Output of a DFT surrogate for materials that may not exist

Sr(AsF6)F (P-1, No. 2), Fe replacing Sr (FeSr)
functional: ML-r²SCAN with HSE06 band edges
remark: further charges may be stable
transition level below conduction band (0/-1): 1.46 eV

SnZr2O6 (C2/c), Ga on Zr's site
functional: ML-r²SCAN with HSE06 band edges
remark: further charges may be stable
transition level below conduction band (0/-1): 3.77 eV

ZnBeSe2 (I-42d), Zn on Se's site
functional: ML-HSE06
remark: further charges may be stable
transition level below conduction band (0/-1): 1.07 eV

Ca2Pt3O8 (R-3m, No. 166), Br replacing O (BrO)
functional: ML-r²SCAN with HSE06 band edges
remark: further charges may be stable
transition level below conduction band (0/-1): 0.72 eV

Ba6MgZr(BO3)6 (R-3, No. 148), N replacing O (NO)
functional: ML-r²SCAN with HSE06 band edges
remark: further charges may be stable
transition level below conduction band (0/-1): 3.77 eV

Y6MgSn2S14 (P3), Mg on Y's site
functional: ML-r²SCAN with HSE06 band edges
remark: further charges may be stable
transition level below conduction band (0/-1): 2.19 eV

ZrSnS3 (Pnma, No. 62), Al replacing Zr (AlZr)
functional: ML-r²SCAN+rVV10 with HSE06 band edges
remark: further charges may be stable
transition level below conduction band (0/-1): 1.47 eV

pyrochlore lutetium stannate, C replacing O (CO)
functional: ML-r²SCAN with HSE06 band edges
remark: further charges may be stable
transition level below conduction band (0/-1): 1.47 eV

Sr4P2Te (I4/mmm, No. 139), Co replacing Sr (CoSr)
functional: ML-r²SCAN+rVV10 with HSE06 band edges
remark: further charges may be stable
transition level below conduction band (0/-1): 0.51 eV

NaAsSe2 (Cc, No. 9), Co replacing As (CoAs)
functional: ML-r²SCAN with HSE06 band edges
remark: further charges may be stable
transition level below conduction band (0/-1): 1.00 eV

HfSnTe3 (Pnma, No. 62), Al replacing Hf (AlHf)
functional: ML-r²SCAN+rVV10 with HSE06 band edges
remark: further charges may be stable
transition level below conduction band (0/-1): 0.77 eV

Zn4O(AsO4)2 (P21/c, No. 14), N replacing O (NO)
functional: ML-HSE06
remark: further charges may be stable
transition level below conduction band (0/-1): 2.36 eV

CsNaSe (P4/nmm, No. 129), N replacing Se (NSe)
functional: ML-r²SCAN+rVV10 with HSE06 band edges
remark: further charges may be stable
transition level below conduction band (0/-1): 0.55 eV

SrAu2O4 (I41/a), N on O's site
functional: ML-DD-RSH-CAM
remark: further charges may be stable
transition level below conduction band (0/-1): 1.01 eV

Cu3Ga3Te4Se2 (C2, No. 5), Cu antisite on the Ga site (CuGa)
functional: ML-r²SCAN+rVV10 with HSE06 band edges
remark: further charges may be stable
transition level below conduction band (0/-1): 1.29 eV

BeZnSn2As4 (I-4), Sb on Sn's site
functional: ML-HSE06
remark: further charges may be stable
transition level below conduction band (0/-1): 0.01 eV